Machine-learning estimates, not calculations

crystal; theory; remark; ideal work of separation [J/m2]
cubic YNi2(111)/rhombohedral PdCoO2(0001) interface; ML-predicted r2SCAN+rVV10; -; 5.02
cubic ThN(110)/hexagonal ZnO(11-20) interface; ML-predicted r2SCAN+rVV10; this method failed a lab check: work of separation; 2.72
cubic TiPtSn(110)/orthorhombic PbCl2(100) interface; ML-predicted r2SCAN+rVV10; -; 1.12
Pm-3n V3Ge(110) on Pnma SnSe(100); ML-predicted r2SCAN+rVV10; this method failed a lab check: work of separation; 2.48
cubic MgAu(110)/cubic Fe3Si(110) interface; ML-predicted r2SCAN+rVV10; -; 2.6
tetragonal K2PdCl4(100)/cubic Na2S(111) interface; ML-predicted r2SCAN+rVV10; -; 0.46
hexagonal Zr5Ge3(0001)/tetragonal Fe2B(101) interface; ML-predicted r2SCAN+rVV10; -; 3.37
cubic TmIn3(110)/cubic Ag(110) interface; ML-predicted r2SCAN+rVV10; -; 1.88